The following values are all machine-learning estimates of the named functional's results, rather than calculations or measurements. Some random noise has been added.

For the interfacial work of separation for Ni(001) in contact with tetragonal zirconia-type ZrO2(101) across an interface containing H at 0.53 monolayer coverage (remark: this method failed a lab check: a work of adhesion's change between two substrates), the estimated r2SCAN+rVV10 value is 1.1 J/m².
Our estimated r2SCAN estimate of the interface segregation energy (lowest-energy interface site minus semiconductor bulk site) for one C atom in place of a host Si atom where Er5Si3 meets Si(111) (remark: an idealized interface) is -0.8 eV.
The estimated r2SCAN prediction for the relaxed film-substrate work of separation of the Cd(0001)/zinc blende-type SiC(110) junction incorporating 13.1 atoms of S per square nanometre (remark: not checked against measurements) is 0.88 J/m².
Here the binding energy (separated minus paired, all defects neutral) for a complex of a single In atom replacing Ge and one Pd atom in place of a host Ge atom at nearest-neighbour separation in SiGe (F-43m) is given by estimated HSE06 as about 0.2 eV.
Evaluating the interface segregation energy for a single Na interstitial in the interfacial region of CoSi2/Ge(110) (remark: an idealized interface) with estimated r2SCAN gives about -0.7 eV.
With the estimated HSE06 functional, the binding energy for the nearest-neighbour configuration of H on a host lattice site and the Al_i defect in Ge (remark: all defects neutral) works out to 4.0 eV.
For the pair binding energy (neutral charge states, negative if unbound) for monolayer MoTe2 with one O atom in place of a host Mo atom sitting right next to a vacancy on the Mo sublattice, the estimated HSE06 value is about 1.2 eV.
At the estimated HSE06 level, the interstitial trapping energy (energy before capture minus energy after, neutral charge states throughout) for one Na atom in an interstitial position attached to a monovacancy with four N substituted in its first shell in silicon is 3.3 eV.
